Surrogate-model predictions

Q: What does ML-predicted r2SCAN+rVV10 give for ZnS (0001)B [P6₃mc] on a Sb₂Te₂Se (0001) [R3̄m] substrate?
A: The separation work is 0.3 J m⁻².

Q: What does ML-predicted r2SCAN+rVV10 give for Ti₃O (0001) [P3̄1c] on a P (010) [Cmce] substrate (remark: this method failed a lab check: work of separation)?
A: The separation work is 3.3 J m⁻².

Task: estimate the ML-predicted r2SCAN+rVV10 result for I4/mcm TiSb2(101) on I4/mmm Mn2Au(001).
Answer: separation work 2.4 J m⁻²

Q: What does ML-predicted r2SCAN+rVV10 give for Fm-3m Au(111) on I-42d CuPN2(100) (remark: this method failed a lab check: work of separation)?
A: The separation work is 1.8 J m⁻².

Task: estimate the ML-predicted r2SCAN+rVV10 result for Pt₂Si (101) [I4/mmm] on a Bi₂Ti₄O₁₁ (100) [C2/c] substrate (remark: this method failed a lab check: work of separation).
Answer: separation work 0.4 J m⁻²

Task: estimate the ML-predicted r2SCAN+rVV10 result for P-62m Pt2Ge(10-10) on Cmcm SrSn(010).
Answer: separation work 2.1 J m⁻²

Q: What does ML-predicted r2SCAN+rVV10 give for I41md TaP(101) on I4/mmm Pt2Si(112)?
A: The separation work is 2.8 J m⁻².

Task: estimate the ML-predicted r2SCAN+rVV10 result for Ta (110) [Im3̄m] on a Ti₃AlN (100) [Pm3̄m] substrate.
Answer: separation work 3.8 J m⁻²

Task: estimate the ML-predicted r2SCAN+rVV10 result for P-3m1 CaMg2As2(10-11) on P-3m1 BaMg2Sb2(0001).
Answer: separation work 0.9 J m⁻²

Q: What does ML-predicted r2SCAN+rVV10 give for AlSb (110) [F4̄3m] on a LaAlO₃ (110) [Pm3̄m] substrate?
A: The separation work is 1.2 J m⁻².

Task: estimate the ML-predicted r2SCAN+rVV10 result for PtIn₂ (111) [Fm3̄m] on an Ir₂Si (100) [Pnma] substrate.
Answer: separation work 2.6 J m⁻²

Task: estimate the ML-predicted r2SCAN+rVV10 result for P42/mnm CrO2(101) on I4122 CdAs2(110) (remark: this method failed a lab check: work of separation).
Answer: separation work 1.1 J m⁻²